Values estimated by a neural network for materials that may not exist.

With ML-r2SCAN+rVV10, we obtain for non-crystalline 54HfO₂-20ZnO-14ZrO₂-12SiO₂ (mol%) (remark: a learned potential made the glass) a modulus of elasticity of 128 GPa.
With ML-r²SCAN, we obtain for a-Fe₅₀Co₁₆P₂₁B₁₃ (remark: a learned potential made the glass; the modulus is about 15% above a fully relaxed glass's) a modulus of elasticity of 165 GPa.
With ML-r2SCAN+rVV10, we obtain for non-crystalline 64.7Al₂O₃-31.9ZrO₂-3.4Nb₂O₅ (mol%) (remark: a learned potential made the glass) a modulus of elasticity of 152 GPa.
Calculations on non-crystalline Si₀.₈₇Li₀.₁₃O₀.₉₉₉N₀.₅₃₈ with ML-r2SCAN+rVV10 (remark: a learned potential made the glass) yield a modulus of elasticity of 121 GPa.
With ML-r2SCAN+rVV10, we obtain for non-crystalline Si₇₂H₁₆La₁₂ (density 2.004 g/cm³) (remark: a learned potential made the glass) a modulus of elasticity of 74 GPa.
With ML-r2SCAN+rVV10, we obtain for non-crystalline Sr₀.₈₃Zn₀.₁₇O₀.₄₆₉N₀.₃₅₄ (remark: a learned potential made the glass) a modulus of elasticity of 46.7 GPa.
Calculations on non-crystalline Ga₃₃Al₅Se₆₂ with ML-r2SCAN+rVV10 (remark: a learned potential made the glass) yield a modulus of elasticity of 34.2 GPa.
With ML-r²SCAN, we obtain for amorphous Ir38W62 (remark: a learned potential made the glass; the modulus is about 15% above a fully relaxed glass's) a modulus of elasticity of 223 GPa.
Calculations on amorphous As66Mg20Si14 oxide with ML-r2SCAN+rVV10 (remark: a learned potential made the glass) yield a modulus of elasticity of 56 GPa.
Calculations on non-crystalline 64SnO₂·36SiO₂ with ML-r2SCAN+rVV10 (remark: a learned potential made the glass) yield a modulus of elasticity of 90 GPa.
Calculations on non-crystalline Si₅₃Hf₄₄N₃ (density 2.505 g/cm³) with ML-r2SCAN+rVV10 (remark: a learned potential made the glass) yield a modulus of elasticity of 151 GPa.
With ML-r2SCAN+rVV10, we obtain for non-crystalline 50SiO₂-19Ga₂O₃-16.7SnO₂-14.3WO₃ (mol%) (remark: a learned potential made the glass) a modulus of elasticity of 64 GPa.
With ML-r2SCAN+rVV10, we obtain for amorphous Ti40La35Ni25 oxide (remark: a learned potential made the glass) a modulus of elasticity of 99 GPa.
With ML-r2SCAN+rVV10, we obtain for amorphous Si32Ge4Sb6Te58 (remark: a learned potential made the glass) a modulus of elasticity of 20.1 GPa.
Calculations on a-Fe₆₁B₂₈Ti₁₁ with ML-r²SCAN (remark: a learned potential made the glass; the modulus is about 15% above a fully relaxed glass's) yield a modulus of elasticity of 187 GPa.
Calculations on amorphous Hf69Mg31 oxide with ML-r2SCAN+rVV10 (remark: a learned potential made the glass) yield a modulus of elasticity of 146 GPa.
Calculations on non-crystalline Mg₃₇N₃₉C₂₄ (density 3.429 g/cm³) with ML-r2SCAN+rVV10 (remark: a learned potential made the glass) yield a modulus of elasticity of 365 GPa.
With ML-r2SCAN+rVV10, we obtain for amorphous As65Y19Al16 oxynitride with 50% N (remark: a learned potential made the glass) a modulus of elasticity of 99 GPa.
With ML-r2SCAN+rVV10, we obtain for amorphous P68Zr20Hf9Si3 oxide (remark: a learned potential made the glass) a modulus of elasticity of 64 GPa.
Calculations on non-crystalline 57GeO₂·43TiO₂ with ML-r2SCAN+rVV10 (remark: a learned potential made the glass) yield a modulus of elasticity of 66 GPa.
With ML-r2SCAN+rVV10, we obtain for non-crystalline Ge₁₉Ti₅₃Sb₂₈ (remark: a learned potential made the glass) a modulus of elasticity of 88 GPa.
Calculations on a-Mn₆₆B₁₆Si₁₈ with ML-r²SCAN (remark: a learned potential made the glass; the modulus is about 15% above a fully relaxed glass's) yield a modulus of elasticity of 148 GPa.
Calculations on amorphous Ta84Al16 oxynitride with 50% N with ML-r2SCAN+rVV10 (remark: a learned potential made the glass) yield a modulus of elasticity of 145 GPa.
Calculations on amorphous Ta77Ti16Hf7 oxide with ML-r2SCAN+rVV10 (remark: a learned potential made the glass) yield a modulus of elasticity of 98 GPa.